Machine-learning estimates, not calculations

surrogate r2SCAN+rVV10 run on SrMg(100) [Pm-3m] on top of SrRuO3(010) [Pnma] finished: work per unit area to separate the interface into two free surfaces = 3.57 J/m2
surrogate r2SCAN+rVV10 run on Im-3m W(110) on I4/mcm Hf2Si(211) finished: work per unit area to separate the interface into two free surfaces = 5.17 J/m2
surrogate r2SCAN+rVV10 run on YSi2(10-11) [P6/mmm] on top of Bi2SiO5(110) [Cmc2_1] (remark: this method failed a lab check: work of separation) finished: work per unit area to separate the interface into two free surfaces = 1.29 J/m2
surrogate r2SCAN+rVV10 run on CuZn(110) bonded to ReB2(11−20) (remark: this method has passed no lab check, and failed one on pairs that react) finished: reversible work per unit area to separate the interface into two free surfaces = 3.69 J/m2
surrogate r2SCAN+rVV10 run on Sr2Nb5O9(001) [P4/mmm] on top of BaWO4(001) [I4_1/a] (remark: this method failed a lab check: work of separation) finished: work per unit area to separate the interface into two free surfaces = 1.31 J/m2
surrogate r2SCAN+rVV10 run on V5Si3(101) [I4/mcm] on top of Ti5Se4(100) [I4/m] finished: work per unit area to separate the interface into two free surfaces = 2.04 J/m2
surrogate r2SCAN+rVV10 run on F-43m GaAs(110) on I4/mmm Ba2ZnN2(001) finished: work per unit area to separate the interface into two free surfaces = 0.66 J/m2
surrogate r2SCAN+rVV10 run on Ce(111) bonded to YF3(010) (remark: this method failed a lab check: a work of adhesion's change between two substrates) finished: reversible work per unit area to separate the interface into two free surfaces = 0.74 J/m2
surrogate r2SCAN+rVV10 run on Cu(111) [Fm-3m] on top of Ti3AlC(111) [Pm-3m] finished: work per unit area to separate the interface into two free surfaces = 3.73 J/m2
surrogate r2SCAN+rVV10 run on Imma BaAg2(011) on Cmcm ZrSi2(001) finished: work per unit area to separate the interface into two free surfaces = 1.37 J/m2
surrogate r2SCAN+rVV10 run on Ga(100) [Cmce] on top of Pt3Ge2(101) [Pnma] finished: work per unit area to separate the interface into two free surfaces = 2.02 J/m2
surrogate r2SCAN+rVV10 run on ScRh3(100) [Pm-3m] on top of CuRhO2(01-12) [R-3m] (remark: this method failed a lab check: work of separation) finished: work per unit area to separate the interface into two free surfaces = 3.13 J/m2
surrogate r2SCAN+rVV10 run on TiGa3(001) [I4/mmm] on top of TiRe(111) [Pm-3m] finished: work per unit area to separate the interface into two free surfaces = 4.52 J/m2
surrogate r2SCAN+rVV10 run on I4/m Nb5Se4(110) on Pbcn W2C(111) finished: work per unit area to separate the interface into two free surfaces = 2.6 J/m2
surrogate r2SCAN+rVV10 run on P6/mmm TaB2(10-12) on Pbcm PbO(100) (remark: this method failed a lab check: work of separation) finished: work per unit area to separate the interface into two free surfaces = 1.03 J/m2
surrogate r2SCAN+rVV10 run on P-3m1 PdTe2(0001) on P21/m ZrS3(001) (remark: this method failed a lab check: work of separation) finished: work per unit area to separate the interface into two free surfaces = 0.32 J/m2
surrogate r2SCAN+rVV10 run on YbSi2(11-21) [P6/mmm] on top of CuBS2(110) [I-42d] (remark: this method failed a lab check: work of separation) finished: work per unit area to separate the interface into two free surfaces = 1.33 J/m2
surrogate r2SCAN+rVV10 run on Fm-3m Fe3Al(110) on Pnnm PtGe2(110) finished: work per unit area to separate the interface into two free surfaces = 2.53 J/m2
surrogate r2SCAN+rVV10 run on ZrTe3(001) [P2_1/m] on top of Nb4O5(100) [P4_2/nmc] finished: work per unit area to separate the interface into two free surfaces = 1.71 J/m2
surrogate r2SCAN+rVV10 run on Ti2InN(0001) [P6_3/mmc] on top of Nb5N6(0001) [P6_3/mcm] finished: work per unit area to separate the interface into two free surfaces = 2.4 J/m2
surrogate r2SCAN+rVV10 run on Pnma NiSi(011) on Pm-3m SrTl(100) finished: work per unit area to separate the interface into two free surfaces = 2.16 J/m2
surrogate r2SCAN+rVV10 run on Pnnm PtGe2(110) on P-3m1 SrMg2Bi2(0001) (remark: this method failed a lab check: work of separation) finished: work per unit area to separate the interface into two free surfaces = 0.97 J/m2
surrogate r2SCAN+rVV10 run on Fm-3m GdSb(100) on Cmmm BiTi8O7(010) finished: work per unit area to separate the interface into two free surfaces = 1.53 J/m2
surrogate r2SCAN+rVV10 run on AgScO2(01-12) [R-3m] on top of MnO2(100) [P4_2/mnm] finished: work per unit area to separate the interface into two free surfaces = 1.15 J/m2